# Neural-network predictions for real and hypothetical materials (not calculations)

## NdAlCO in P63mc, #186
ML-r2SCAN results
F_vib(1000 K): -214 meV/atom